Estimates for ideal, clean interfaces

rhombohedral TlBiS2(01-12) covered by rhombohedral In6WO12(11-20); ML-predicted r2SCAN+rVV10; work of separation: 0.94 J/m²
R-3m As(0001) on Cmcm Al2TiO5(011); ML-predicted r2SCAN+rVV10 (remark: this method failed a lab check: work of separation); work of separation: 0.33 J/m²
Cmcm FeAl6(111) on Im-3m Nb(100); ML-predicted r2SCAN+rVV10; work of separation: 3.84 J/m²
L12-ordered CuAu3(111) covered by hexagonal Sr(0001); ML-predicted r2SCAN+rVV10; work of separation: 2.3 J/m²
orthorhombic CaSnO3(001) covered by trigonal Co2AlSi2(11-20); ML-predicted r2SCAN+rVV10 (remark: this method failed a lab check: work of separation); work of separation: 1.87 J/m²
P63/mmc Mg(0001) on Pm-3m CsCl(110); ML-predicted r2SCAN+rVV10 (remark: this method failed a lab check: work of separation); work of separation: 0.21 J/m²
Pm-3m Cu3Au(110) on Fm-3m ZrO2(110); ML-predicted r2SCAN+rVV10 (remark: this method failed a lab check: work of separation); work of separation: 1.87 J/m²
L12 VRh3(100) covered by FeB-type ZrGe(110); ML-predicted r2SCAN+rVV10; work of separation: 3.94 J/m²
cubic CoSi2(110) covered by tetragonal Cr5B3(101); ML-predicted r2SCAN+rVV10; work of separation: 4.6 J/m²
rhombohedral KLaO2(10-14) covered by TaN(10-11) (P-62m); ML-predicted r2SCAN+rVV10 (remark: this method failed a lab check: work of separation); work of separation: 1.2 J/m²
F-43m InP(100) on Cmce BaB2Se6(001); ML-predicted r2SCAN+rVV10; work of separation: 0.29 J/m²
orthorhombic Cs2S3(110) covered by orthorhombic YGe(001); ML-predicted r2SCAN+rVV10 (remark: this method failed a lab check: work of separation); work of separation: 0.94 J/m²
P63/mmc BaAgSb(10-10) on Pm-3m Ca3SnO(110); ML-predicted r2SCAN+rVV10; work of separation: 0.81 J/m²
Immm Ti3B4(001) on Pna21 BiInO3(100); ML-predicted r2SCAN+rVV10 (remark: this method failed a lab check: work of separation); work of separation: 2.97 J/m²
Pnma Ni2Ge(100) on Fm-3m Cu(100); ML-predicted r2SCAN+rVV10; work of separation: 2.82 J/m²
hexagonal MoN(11-20) covered by cubic CoAl(110); ML-predicted r2SCAN+rVV10; work of separation: 3.29 J/m²